## TaNbCrFe (No. 99)
ML-r2SCAN results
plasma frequency: 4.39 eV

## Pd3PtGaSb (P-1)
ML-r2SCAN results
plasma frequency: 4.58 eV

## SrCa8Mn3Co2N10 (No. 187)
ML-r2SCAN results
plasma frequency: 0.93 eV

## HfZrTi7Mn7W16 (No. 129)
ML-r2SCAN results
plasma frequency: 3.46 eV

## InAlO (No. 1)
ML-r2SCAN results
plasma frequency: 4.39 eV

## Ba5Sr (No. 123)
ML-r2SCAN results
plasma frequency: 1.75 eV

## K2Mg2Zn15 (No. 166)
ML-r2SCAN results
plasma frequency: 4.61 eV

## Y4Zr4VCoPd (No. 8)
ML-r2SCAN results
plasma frequency: 1.76 eV

## Zn6Ga14GeIr2Pd (No. 2)
ML-r2SCAN results
plasma frequency: 4.09 eV

## Sc3HfZn8 (No. 156)
ML-r2SCAN results
plasma frequency: 3.16 eV

## Bi7Sb3TeAu10 (No. 99)
ML-r2SCAN+rVV10 results
plasma frequency: 5.72 eV

## HfCr3As4 (No. 164)
ML-r2SCAN results
plasma frequency: 2.25 eV

## ZnAl12 (R-3)
ML-r2SCAN results
plasma frequency: 9.13 eV

## Sr3Ni2 (No. 65)
ML-r2SCAN results
plasma frequency: 2.36 eV

## WMnRuAl (No. 216)
ML-r2SCAN results
plasma frequency: 1.89 eV

## Ag2AuZn6 (No. 15)
ML-r2SCAN results
plasma frequency: 6.62 eV

## Ba2CaAl4Cu4Sn (No. 25)
ML-r2SCAN results
plasma frequency: 3.60 eV

## La5Sn6 (No. 71)
ML-r2SCAN results
plasma frequency: 2.16 eV

## BaY2Al4Sn2Au7 (No. 187)
ML-r2SCAN results
plasma frequency: 3.98 eV

## Mg3Au2Al2P4 (No. 164)
ML-r2SCAN results
plasma frequency: 2.33 eV

## Ba6As2N (No. 14)
ML-r2SCAN results
plasma frequency: 0.94 eV

## Sr2Pd5Ag (No. 55)
ML-r2SCAN results
plasma frequency: 3.70 eV

## La3Zn2Bi3 (No. 63)
ML-r2SCAN+rVV10 results
plasma frequency: 1.44 eV

## BaSrRhO4 (No. 139)
ML-r2SCAN results
plasma frequency: 2.51 eV

## TiNiCu (No. 107)
ML-r2SCAN results
plasma frequency: 3.94 eV

## Co2Ga2Pb (P4/mbm)
ML-r2SCAN results
plasma frequency: 3.07 eV

## Sr15CaEr3Te8P2S8 (P4mm)
ML-r2SCAN+rVV10 results
plasma frequency: 1.91 eV

## Zr8Cu (No. 44)
ML-r2SCAN results
plasma frequency: 2.78 eV

## Co3MoC3 (No. 63)
ML-r2SCAN results
plasma energy in r2SCAN: 2.75 eV

## Ti19SiTc35Ge14 (No. 221)
ML-r2SCAN results
plasma frequency: 3.22 eV

## ScAuIn (No. 190)
ML-r2SCAN results
plasma frequency: 2.12 eV

## Ti3Al10Ga3O21 (No. 25)
ML-r2SCAN results
plasma frequency: 1.37 eV